# Neural-network predictions for real and hypothetical materials

| Compound | Functional | Remark | Result |
|---|---|---|---|
| R-3m Ge4As2Te7(0001) on F-43m TmNiSb(110) | ML-r2SCAN+rVV10 with HSE06 band edges | 4f levels left out | conduction band offset (Ge4As2Te7 relative to TmNiSb) -0.21 eV |
| Pm-3m TlBr(110) on I-42d AgAlSe2(101) | ML-r2SCAN+rVV10 with HSE06 band edges | - | conduction band offset (TlBr relative to AgAlSe2) -1.02 eV |